Estimated by a model fitted to DFT

- La₂BiO₂(101) [I4/mmm] on CaSnO₃(010) [Pnma]: surrogate r2SCAN+rVV10 (remark: this method failed a lab check: work of separation) work of separation W_sep 1.98 J/m²
- NbAu₂(101̄0) [P6/mmm] on NbB(001) [Cmcm]: surrogate r2SCAN+rVV10 work of separation W_sep 5.18 J/m²
- RuAl(110)/LaOCl(001) (matlockite structure) interface: surrogate r2SCAN+rVV10 (remark: this method failed a lab check: a work of adhesion's change between two substrates) work of separation W_sep 0.59 J/m²
- ScVO₄(110) [I4₁/amd] on SrSi₆N₈(100) [Imm2]: surrogate r2SCAN+rVV10 work of separation W_sep 2.16 J/m²
- ZrGe₂(021) [Cmcm] on ZrRh₃(110) [Pm3̄m]: surrogate r2SCAN+rVV10 work of separation W_sep 3.77 J/m²
- Fm-3m Pb(111) on P-62m Pd2Si(10-10): surrogate r2SCAN+rVV10 work of separation W_sep 1.99 J/m²
- Pm-3m VTc(110) on Fm-3m Ag(110): surrogate r2SCAN+rVV10 work of separation W_sep 3.01 J/m²
- CuS(0001) [P6₃/mmc] on BN(111)A [F4̄3m]: surrogate r2SCAN+rVV10 (remark: this method failed a lab check: work of separation) work of separation W_sep 1.19 J/m²
- Mo(110) [Im3̄m] on Ca(100) [Fm3̄m]: surrogate r2SCAN+rVV10 work of separation W_sep 2.25 J/m²
- ScPt₃(100) [Pm3̄m] on HfB₂(0001) [P6/mmm]: surrogate r2SCAN+rVV10 work of separation W_sep 6.4 J/m²
- Zr₂Si(101) [I4/mcm] on Th₂N₂Te(101) [I4/mmm]: surrogate r2SCAN+rVV10 (remark: this method failed a lab check: work of separation) work of separation W_sep 1.41 J/m²
- ZnIn₂Te₄(001) [I4̄] on CaPtO₃(011) [Cmcm]: surrogate r2SCAN+rVV10 work of separation W_sep 1.35 J/m²